Surrogate-model predictions

{"compound": "Mo-ended A15-type Mo3Si(001)–Ba(110) interface", "method": "ML-r2SCAN+rVV10", "remark": "this method has passed no lab check, and failed one on pairs that react", "interface separation energy [J/m2]": 1.9}
{"compound": "V2GaC(0001)/InF3(10-14) interface", "method": "ML-r2SCAN+rVV10", "remark": "this method failed a lab check: work of separation", "work of separation per unit area [J/m2]": 2.8}
{"compound": "BaPd(010)/Ag(110) interface", "method": "ML-r2SCAN+rVV10", "work of separation per unit area [J/m2]": 1.2}
{"compound": "AlAs(110)/AgAlS2(101) interface", "method": "ML-r2SCAN+rVV10", "work of separation per unit area [J/m2]": 0.7}
{"compound": "P-31c Ti3O(0001) on P21/m ZrS3(001)", "method": "ML-r2SCAN+rVV10", "remark": "this method failed a lab check: work of separation", "work of separation per unit area [J/m2]": 4.4}
{"compound": "VNi3(112)/SiO2(101) [P41212] interface", "method": "ML-r2SCAN+rVV10", "remark": "this method failed a lab check: work of separation", "work of separation per unit area [J/m2]": 2.7}
{"compound": "Fm-3m TiN(100) on R-3 Ba2BiSbO6(11-20)", "method": "ML-r2SCAN+rVV10", "remark": "this method failed a lab check: work of separation", "work of separation per unit area [J/m2]": 1.5}
{"compound": "V8N(100)/TiPtGe(110) interface", "method": "ML-r2SCAN+rVV10", "remark": "this method failed a lab check: work of separation", "work of separation per unit area [J/m2]": 4.8}